Rough figures, taken from calculations and perturbed at random

We ran approximate HSE06 on Cl on O's site next to interstitial H in alpha-Al2O3 (R-3c) (remark: at or just beyond a band edge in HSE06) and found that its 0/-2 level relative to the VBM is 8.33 eV. When a nearest-neighbor pair of a missing Si atom and S on the O site in α-quartz SiO2 is calculated with approximate HSE06, the location of ε(0/-2) above the valence band edge is 5.16 eV.